A fitted model's guesses for materials that may not exist (not simulated directly).

When the (110) surface of Y2Hf2O7 (yttrium hafnate) in Fd-3m, cubic (from the bulk band edges) is calculated with ML-HSE06 hybrid DFT, the ionization energy is 6.28 eV.
We ran ML-r²SCAN+rVV10 on AgLiO6P2 in C2/m, monoclinic and found that its formation energy per atom is -2.11 eV per atom.
We ran ML-r²SCAN+rVV10 on AlGdH14Li6Rb2 in Fm-3m, cubic and found that its modulus of elasticity in shear is 23.6 GPa.
We ran ML-r2SCAN meta-GGA on the (100) surface of spinel cobalt orthogermanate (from the bulk band edges) and found that its ionization energy is 6.59 eV.
When the (105) surface of Bi6Hf3Mg3Pd2Rh4 in I4/mmm, tetragonal is calculated with ML-r2SCAN meta-GGA, the surface energy γ is 0.93 J/m².
When the (201) surface of AuNiV in P2_13, cubic is calculated with ML-r2SCAN meta-GGA, the surface energy γ is 1.78 J/m².
When Co2Rh9Sc16Zn2 in P4/mcc, tetragonal is calculated with ML-r2SCAN meta-GGA, the plasma energy ħω_p is 3.01 eV.
When RbHCl2 in Cm is calculated with ML-r²SCAN+rVV10, the effective mass of electrons is 0.46 mₑ.
When the (021) surface of Mg3Mn3Ni2O8 in C222, orthorhombic (from the bulk band edges) is calculated with ML-r²SCAN+U, the ionization energy is 3.97 eV.
When Ir2MoSn in Ama2, orthorhombic is calculated with ML-r2SCAN meta-GGA, the formation energy per atom is -0.13 eV per atom.
We ran ML-r²SCAN+rVV10 on a-Ti0.38Sn0.36Al0.26O1.87 (remark: a learned potential made the glass) and found that its formation energy is -2.71 eV per atom.
When P63mc AlN(10-10) on P4mm BaTiO3(100) is calculated with ML-r²SCAN+rVV10 with HSE06 band edges, the valence band offset ΔEv (positive if lower in BaTiO3) is 0.95 eV.
When Li2Te2O5 (lithium ditellurite) in Pbcn, orthorhombic is calculated with ML-r2SCAN meta-GGA, the formation energy per atom is -1.54 eV per atom.
When VPt3 on β-Ga2O3(100) is calculated with ML-r²SCAN with HSE06 band edges (remark: this method failed a lab check), the barrier height ΦBn is 0.74 eV.
We ran ML-r2SCAN meta-GGA on Pr7DyAg14Ge16Br2 in P4/mmm and found that its plasma energy ħω_p is 3.29 eV.
When rosenhahnite (Ca3H2O10Si3) is calculated with ML-r2SCAN meta-GGA, the modulus of elasticity in shear is 46.5 GPa.